Task: estimate the ML-r2SCAN+rVV10 result for two-layer Al2Sn2O5(OH)4 (remark: this method failed a lab check).
Answer: work of separation 0.53 J/m2